Estimates for ideal, clean interfaces

BaO₂(001) (I4/mmm)/BiGaO₃(001) (Pcca) junction
functional: ML-estimated r²SCAN+rVV10
work of separation: 0.64 J/m²

CuAl(112̄) (C2/m)/MoC(101̄0) (P6̄m2) junction
functional: ML-estimated r²SCAN+rVV10
work of separation: 3.23 J/m²

Ca₃SiO(001) (Pnma)/BeTe(110) (F4̄3m) junction
functional: ML-estimated r²SCAN+rVV10
work of separation: 1.1 J/m²

Pt₂Ge₃(201) (Pnma)/Li(110) (Im3̄m) junction
functional: ML-estimated r²SCAN+rVV10
work of separation: 2.27 J/m²

Sr(111) on an YF₃(001) (β-YF3 type) substrate
functional: ML-estimated r²SCAN+rVV10
remark: this method failed a lab check: a work of adhesion's change between two substrates
work of separation: 0.89 J/m²

Cmcm VB(111) on Pna21 BiInO3(100)
functional: ML-estimated r²SCAN+rVV10
remark: this method failed a lab check: work of separation
work of separation: 2.13 J/m²

Pm-3m Rb3AuO(100) on I4/mmm K2HgO2(001)
functional: ML-estimated r²SCAN+rVV10
work of separation: 0.37 J/m²

AgGaTe₂(101) (I4̄2d)/InGaSb₂(100) (P4̄m2) [zincblende (110)] junction
functional: ML-estimated r²SCAN+rVV10
work of separation: 0.54 J/m²

Y(0001) on MoC(10−10) (tungsten carbide structure)
functional: ML-estimated r²SCAN+rVV10
remark: this method has passed no lab check, and failed one on pairs that react
work of separation: 4.24 J/m²

AgAlSe₂(110) (I4̄2d)/AgInS₂(110) (I4̄2d) junction
functional: ML-estimated r²SCAN+rVV10
work of separation: 1.05 J/m²

PbSb₂O₆(101̄2) (P3̄1m)/K₃OI(100) (Pm3̄m) junction
functional: ML-estimated r²SCAN+rVV10
work of separation: 1.77 J/m²

Ca₂Nb₂O₇(110) (Fd3̄m)/SiC(110) (F4̄3m) junction
functional: ML-estimated r²SCAN+rVV10
work of separation: 1.35 J/m²

SrZn₂P₂(0001) (P3̄m1)/CdS(101̄0) (P6₃mc) junction
functional: ML-estimated r²SCAN+rVV10
work of separation: 0.95 J/m²

CuI(110) (F4̄3m)/AgLaOS(001) (P4/nmm) junction
functional: ML-estimated r²SCAN+rVV10
work of separation: 0.72 J/m²

LuPd(110) (Pm3̄m)/AgScSe₂(101̄0) (P3̄m1) junction
functional: ML-estimated r²SCAN+rVV10
remark: this method failed a lab check: work of separation
work of separation: 1.89 J/m²

TiRu(100) (Pm3̄m)/SrPd₅(101̄0) (P6/mmm) junction
functional: ML-estimated r²SCAN+rVV10
work of separation: 5.03 J/m²

TaN(101̄0) (P6̄2m)/Pd₄Se(001) (P4̄2₁c) junction
functional: ML-estimated r²SCAN+rVV10
work of separation: 3.78 J/m²

BeO(101̄0) (P6₃mc)/NiF₂(110) (P4₂/mnm) junction
functional: ML-estimated r²SCAN+rVV10
work of separation: 0.77 J/m²

Ce(001) on a WSi₂(110) (molybdenum disilicide type) substrate
functional: ML-estimated r²SCAN+rVV10
remark: this method has passed no lab check, and failed one on pairs that react
work of separation: 3.08 J/m²

Ru(0001) (P6₃/mmc)/ScSi(111) (Cmcm) junction
functional: ML-estimated r²SCAN+rVV10
work of separation: 3.81 J/m²

Pt(100) (Fm3̄m)/TaVO₅(100) (Pnma) junction
functional: ML-estimated r²SCAN+rVV10
remark: this method failed a lab check: work of separation
work of separation: 0.57 J/m²

Al(100) (Fm3̄m)/LuRh₂(110) (Fd3̄m) junction
functional: ML-estimated r²SCAN+rVV10
work of separation: 4.23 J/m²

ZrTe₂(0001) (P3̄m1)/SrSi₆N₈(010) (Imm2) junction
functional: ML-estimated r²SCAN+rVV10
remark: this method failed a lab check: work of separation
work of separation: 0.26 J/m²

Pd(100) (Fm3̄m)/MoS₂(0001) (P6₃/mmc) junction
functional: ML-estimated r²SCAN+rVV10
remark: this method failed a lab check: work of separation
work of separation: 1.72 J/m²

ThSe₂(101) (Pnma)/ZrCoBi(110) (F4̄3m) junction
functional: ML-estimated r²SCAN+rVV10
work of separation: 1.67 J/m²

Cu₃Ge(100) (Pmmn)/ZrB₁₂(111) (Fm3̄m) junction
functional: ML-estimated r²SCAN+rVV10
work of separation: 3.33 J/m²

Ni₂Si(001) (Pnma)/La₂O₂Te(103) (I4/mmm) junction
functional: ML-estimated r²SCAN+rVV10
remark: this method failed a lab check: work of separation
work of separation: 1.39 J/m²

TaN(100) (Fm3̄m)/V₃Ge(100) (Pm3̄n) junction
functional: ML-estimated r²SCAN+rVV10
work of separation: 3.05 J/m²

GdTaO₄(001) (P2/c)/CaZnF₄(001) (I4₁/a) junction
functional: ML-estimated r²SCAN+rVV10
work of separation: 1.72 J/m²

Ag(111) (Fm3̄m)/HfB₁₂(111) (Fm3̄m) junction
functional: ML-estimated r²SCAN+rVV10
work of separation: 2.35 J/m²

Pm-3n Nb3Au(100) on Fm-3m CdO(100)
functional: ML-estimated r²SCAN+rVV10
remark: this method failed a lab check: work of separation
work of separation: 2.68 J/m²

Nb₅N₆(0001) (P6₃/mcm)/Nb₂Se(100) (C2/m) junction
functional: ML-estimated r²SCAN+rVV10
work of separation: 1.75 J/m²